Formula, Method, Remark, Vth shift [V]
"a-SiO2/(Ac,Sr)Ox/a-HfO2 (Ac:Sr = 75:25 in the interlayer)", ML-r2SCAN meta-GGA, a learned potential made the glass; this method failed a lab check; the HfO2 is largely crystalline, -0.756
amorphous SiO2/HfO2 with an oxide layer of 75% Dy and 25% Po, ML-r2SCAN meta-GGA, a learned potential made the glass; this method failed a lab check; the HfO2 is largely crystalline, -0.684
"a-SiO2/(Be,W)Ox/a-HfO2 (Be:W = 50:50 in the interlayer)", ML-r2SCAN meta-GGA, a learned potential made the glass; this method failed a lab check; the HfO2 is largely crystalline, 0.010
"a-SiO2/(Eu,Pa)Ox/a-HfO2 (Eu:Pa = 50:50 in the interlayer)", ML-r2SCAN meta-GGA, a learned potential made the glass; this method failed a lab check; the HfO2 is largely crystalline, -0.249
"a-SiO2/(Ga,B)Ox/a-HfO2 (Ga:B = 75:25 in the interlayer)", ML-r2SCAN meta-GGA, a learned potential made the glass; this method failed a lab check; the HfO2 is largely crystalline, 0.097
"a-SiO2/(P,Y)Ox/a-HfO2 (P:Y = 75:25 in the interlayer)", ML-r2SCAN meta-GGA, a learned potential made the glass; this method failed a lab check; the HfO2 is largely crystalline, -0.414
"a-SiO2/(Pm,B)Ox/a-HfO2 (Pm:B = 75:25 in the interlayer)", ML-r2SCAN meta-GGA, a learned potential made the glass; this method failed a lab check; the HfO2 is largely crystalline, -0.450
"a-SiO2/(Mo,Dy)Ox/a-HfO2 (Mo:Dy = 75:25 in the interlayer)", ML-r2SCAN meta-GGA, a learned potential made the glass; this method failed a lab check; the HfO2 is largely crystalline, -0.240
amorphous SiO2/HfO2 with an oxide layer of 75% La and 25% Eu, ML-r2SCAN meta-GGA, a learned potential made the glass; this method failed a lab check; the HfO2 is largely crystalline, -0.597
amorphous SiO2/HfO2 with an oxide layer of 75% Eu and 25% Sr, ML-r2SCAN meta-GGA, a learned potential made the glass; this method failed a lab check; the HfO2 is largely crystalline, -0.622
"a-SiO2/(Te,Sc)Ox/a-HfO2 (Te:Sc = 75:25 in the interlayer)", ML-r2SCAN meta-GGA, a learned potential made the glass; this method failed a lab check; the HfO2 is largely crystalline, -0.703
"a-SiO2/(Ag,Mg)Ox/a-HfO2 (Ag:Mg = 50:50 in the interlayer)", ML-r2SCAN meta-GGA, a learned potential made the glass; this method failed a lab check; the HfO2 is largely crystalline, -0.789
"a-SiO2/(Ta,Rb)Ox/a-HfO2 (Ta:Rb = 75:25 in the interlayer)", ML-r2SCAN meta-GGA, a learned potential made the glass; this method failed a lab check; the HfO2 is largely crystalline, -0.809
amorphous SiO2/HfO2 with a dipole layer of Bi oxide (10.9×10¹⁴ cations/cm²), ML-r2SCAN meta-GGA, a learned potential made the glass; this method failed a lab check; the HfO2 is largely crystalline, -0.719
amorphous SiO2/HfO2 with an oxide layer of 75% Pr and 25% Sm, ML-r2SCAN meta-GGA, a learned potential made the glass; this method failed a lab check; the HfO2 is largely crystalline, -0.589
"a-SiO2/(Po,Sr)Ox/a-HfO2 (Po:Sr = 50:50 in the interlayer)", ML-r2SCAN meta-GGA, a learned potential made the glass; this method failed a lab check; the HfO2 is largely crystalline, -1.093
"a-SiO2/(Nb,Zr)Ox/a-HfO2 (Nb:Zr = 50:50 in the interlayer)", ML-r2SCAN meta-GGA, a learned potential made the glass; this method failed a lab check; the HfO2 is largely crystalline, -0.114
"a-SiO2/(Eu,V)Ox/a-HfO2 (Eu:V = 50:50 in the interlayer)", ML-r2SCAN meta-GGA, a learned potential made the glass; this method failed a lab check; the HfO2 is largely crystalline, -0.274
"a-SiO2/(La,Ce)Ox/a-HfO2 (La:Ce = 75:25 in the interlayer)", ML-r2SCAN meta-GGA, a learned potential made the glass; this method failed a lab check; the HfO2 is largely crystalline, -0.578
"a-SiO2/(Tl,Lu)Ox/a-HfO2 (Tl:Lu = 75:25 in the interlayer)", ML-r2SCAN meta-GGA, a learned potential made the glass; this method failed a lab check; the HfO2 is largely crystalline, -0.972
"a-SiO2/(Tb,Nd)Ox/a-HfO2 (Tb:Nd = 75:25 in the interlayer)", ML-r2SCAN meta-GGA, a learned potential made the glass; this method failed a lab check; the HfO2 is largely crystalline, -0.461
amorphous SiO2/HfO2 with a dipole layer of Al oxide (10.9×10¹⁴ cations/cm²), ML-r2SCAN meta-GGA, a learned potential made the glass; this method failed a lab check; the HfO2 is largely crystalline, 0.200
"a-SiO2/(Ti,Th)Ox/a-HfO2 (Ti:Th = 50:50 in the interlayer)", ML-r2SCAN meta-GGA, a learned potential made the glass; this method failed a lab check; the HfO2 is largely crystalline, -0.217
amorphous SiO2/HfO2 with an oxide layer of 50% Ag and 50% Sr, ML-r2SCAN meta-GGA, a learned potential made the glass; this method failed a lab check; the HfO2 is largely crystalline, -1.169